However they are worded, all statements below give machine-learned estimates of the named method's results, not calculations or measurements. Some random noise has been added.

Result for TiAl(101)/rhombohedral trifluoride-type AlF3(01-12) with 9.0 atoms/nm² of Cl between film and substrate (remark: this method failed a lab check: a work of adhesion's change between two substrates), estimated r2SCAN+rVV10 level, relaxed work of separation: 0.45 J/m².
With exchange and correlation described by estimated r2SCAN+rVV10, the relaxed work of separation (impurity left on the energetically preferred surface) for the Co(0001)/ZrO2(001) (tetragonal zirconia structure) junction incorporating 12.4 atoms/nm² of O (remark: this method failed a lab check: a work of adhesion's change between two substrates) is 0.4 J/m².
Method: estimated r2SCAN; property: relaxed interfacial work of separation; structure: the Sb(0001)/MnP-type NiSi(011) boundary decorated with 5.0 C atoms per square nanometre (remark: not checked against measurements); value: 0.8 J/m2.
We consider the Ni(111)/corundum-type Ga2O3(0001) stack with S impurities at 6.2e14 cm⁻² between the layers (remark: this method failed a lab check: a work of adhesion's change between two substrates), for which the estimated r2SCAN+rVV10 impurity-modified work of separation is about 0.4 J/m2.
Estimated r2SCAN work of separation (relaxed separated slabs minus the joined interface, per unit area, with the impurity on its preferred side) for an overlayer of Nb(110) on Ti2N(111) (anti-rutile structure) with Zr at a dose of 3.1e14 cm^-2 at the buried interface (remark: not checked against measurements): 2.6 J/m2.
Within estimated r2SCAN, the relaxed interfacial work of separation for NiAl(110)/TiC(110) (rock salt structure) with 5.0 atoms of Mn per square nanometre between film and substrate (remark: not checked against measurements) comes to about 2.8 J/m².
In estimated r2SCAN, the relaxed separation work (lower of the values for leaving the impurity on the film or on the substrate) associated with Ta-ended TaB2(0001) (aluminium diboride structure) coated with Cu(001), with 11.4 atoms of B per square nanometre at the boundary (remark: not checked against measurements) is 3.8 J/m².
In the estimated r2SCAN+rVV10 description of an overlayer of Nb(110) on SrO-ended SrTiO3(001) (cubic perovskite structure) with B at a coverage of 0.80 ML at the buried interface (remark: this method failed a lab check: a work of adhesion's change between two substrates), the relaxed adhesion energy (work per area to split the interface, minimized over which surface keeps the impurity) is 1.77 J/m2.
The table lists the estimated r2SCAN+rVV10 relaxed adhesion energy (work per area to split the interface, minimized over which surface keeps the impurity) for In2O3(110) (bixbyite structure) covered first with N at a dose of 5.5e14 cm^-2 and then with CuPd(110) (remark: this method failed a lab check: a work of adhesion's change between two substrates) as about 0.39 J/m².
We report the estimated r2SCAN+rVV10 relaxed separation work (lower of the values for leaving the impurity on the film or on the substrate) for the Ru(0001)/β-silicon nitride-type Si3N4(10-10) interface after the addition of H at a dose of 3.4e14 cm^-2 (remark: this method failed its lab check) as about 1.6 J/m².
For Zn(0001)/NbB(111) (CrB structure) with N at a dose of 8.5e14 cm^-2 between film and substrate (remark: not checked against measurements), we find the estimated r2SCAN work of separation (relaxed separated slabs minus the joined interface, per unit area, with the impurity on its preferred side) to be 0.5 J/m².
In this work, the relaxed separation energy per unit area for NiAl(110) bonded to HfO2(111) (baddeleyite structure) with a sheet density of 2.7e14 H atoms per cm² in between (remark: not checked against measurements) at the estimated r2SCAN level is 0.76 J/m2.
If estimated r2SCAN is used for the Sr(001)/CrB-type YSi(010) boundary decorated with 2.7e14 atoms/cm² of O (remark: not checked against measurements), the resulting relaxed work of adhesion is 1.1 J/m2.
For the relaxed work of separation for the Ni(111)-on-Bi2O3(-101) (bismite structure) interface carrying 8.3 N atoms per square nanometre (remark: not checked against measurements), the estimated r2SCAN value is 0.5 J/m2.
The value we adopt for the estimated r2SCAN work of separation (relaxed, with the impurity staying on whichever surface gives the lower energy) of Rh(111) bonded to MgO(110) (rock salt structure) with a sheet density of 9.6e14 O atoms per cm² in between (remark: not checked against measurements) is about 1.08 J/m2.
For a system consisting of α-MoB-type WB(112) coated with RuAl(110), with H at a dose of 1.3e15 cm^-2 at the boundary (remark: not checked against measurements), the estimated r2SCAN interfacial work of separation is about 1.88 J/m².
With the estimated r2SCAN functional, the work of separation (relaxed separated slabs minus the joined interface, per unit area, with the impurity on its preferred side) for Sn(100)/B-type pentoxide-type Ta2O5(100) with a sheet density of 5.6e14 F atoms per cm² between film and substrate (remark: not checked against measurements) works out to 0.7 J/m².
